At the ML-r²SCAN+rVV10 level, the Sr₄Sb₃ (110) surface (No. 220) shows an E_surf of 0.72 J m⁻².